Ti14Al8GeN6 (Cmcm, #63) by ML-r2SCAN meta-GGA → interband ε2 at 0.75 eV 42.6
Sc3InAu4 (R-3m, #166) by ML-r2SCAN meta-GGA → interband ε2 at 0.75 eV 52
SrMgAl2Sb (Imm2) by ML-r2SCAN meta-GGA → interband ε2 at 0.75 eV 19.1
La4Mn8Be6Al3Pt2 (Cmc21, #36) by ML-r2SCAN meta-GGA → interband ε2 at 0.75 eV 50.5
Mg2ZnAg8 (P4/mmm, #123) by ML-r2SCAN meta-GGA → interband ε2 at 0.75 eV 23.0
Zr7Si3 (P63mc, #186) by ML-r2SCAN meta-GGA → interband ε2 at 0.75 eV 55
La3Ag2In (C2/m, #12) by ML-r2SCAN meta-GGA → interband ε2 at 0.75 eV 49.2
LiPaTi3Pd12 (I4/mmm, #139) by ML-r2SCAN meta-GGA → interband ε2 at 0.75 eV 29.1